| Crystal | Symmetry | Case | Theory | Remark | Result |
|---|---|---|---|---|---|
| monolayer SnS2/Al (111) interface | - | - | ML-r2SCAN+rVV10 with HSE06 band edges | this method failed a lab check | n-type SBH 0.88 eV |
| Mg2Cd3TeS4 | Cmc21 | Mg migration by the vacancy mechanism, charge: 3, path: the easiest | ML-r2SCAN on a learned potential's paths | - | diffusion energy barrier 0.92 eV |
| N11H11ClO3 | P21 | - | ML-r2SCAN+rVV10 | - | shear modulus 7.8 GPa |
| tetragonal BaCdPH | P4/nmm, tetragonal | - | ML-DFT (r2SCAN) | - | electronic part of the relative permittivity at the r²SCAN level 7.79 |
| LiZnAsS4 | R3 | - | ML-hybrid DFT (HSE06) | - | predicted band gap 2.99 eV |
| tetragonal Zn2Ga2SnGeBi2 (113) surface | P4/mmm, tetragonal | - | ML-r2SCAN+rVV10 | - | work function Φ 4.23 eV |
| monoclinic LuThSi2 (lutetium thorium silicide) | C2/c, monoclinic | - | ML-DFT (r2SCAN) | - | electrical resistivity at 300 K 50 μΩ·cm |
| Zr4Sb | C2/m | - | ML-DFT (r2SCAN) | - | shear modulus 39.3 GPa |
| monoclinic Mg4Hg3TeSe4S2 (10-1) surface | C2/c, monoclinic | - | ML-r2SCAN+rVV10 | - | ionization potential (IP) 5.89 eV |
| WC (11-20)/ZrSe3 (001) interface | - | - | ML-r2SCAN+rVV10 | this method failed a lab check | W_sep 1.59 J m⁻² |
| triclinic KNa11BiNb3O16 | P1, triclinic | - | ML-hybrid DFT (HSE06) | - | predicted band gap 3.76 eV |
| monoclinic KLiPbO2 (potassium lithium lead oxide) | C2/m, monoclinic | point defect O_i | ML-hybrid DFT (HSE06) | further charges may be stable | transition level ε(+/0) measured from the VBM 0.40 eV |